Estimates from a network trained on simulations for possibly hypothetical materials (not first-principles results):

Calculations on PdAgSn in P4/nmm with ML-r2SCAN yield an elastic shear modulus of 20.9 GPa.

Calculations on crystalline TiNb/a-ZrO₂ with ML-r2SCAN (remark: a learned potential made the glass) yield an unrelaxed interfacial separation energy per unit area of 4.20 J/m^2.

With an ML model of a dielectric-dependent hybrid+SOC, we obtain for the KₓAg₁₋ₓSbO₃ (x = 0.5)/LaAlₓY₁₋ₓO₃ (x = 0.5) heterojunction, coherently strained to (001)-oriented SrTiO₃ (remark: this method failed a lab check) a valence band lineup (K₀.₅Ag₀.₅SbO₃ measured from LaAl₀.₅Y₀.₅O₃) of 0.54 eV.

With ML-r2SCAN, we obtain for Na₁₂V₃Pd₂Se₁₄ in No. 47 a formation energy per atom of -1.07 eV atom⁻¹.

With ML-r2SCAN, we obtain for PdPt₃I₄Br₄ in No. 131 a bulk modulus K of 14.2 GPa.

Calculations on Hg0.0625Cd0.9375S/AlAs on InP(001) with ML-HSE06+SOC (remark: this method failed a lab check) yield a conduction band lineup (AlAs measured from Hg₀.₀₆₂₅Cd₀.₉₃₇₅S) of 0.80 eV.

With ML-r2SCAN, we obtain for the (10-10) facet of Na₃As (sodium arsenide) in No. 194 (from the bulk band edges) a VBM depth below vacuum of 2.74 eV.

Calculations on RbMgTlP2 in C2/m with ML-r2SCAN+rVV10 yield a formation energy per atom of -0.45 eV atom⁻¹.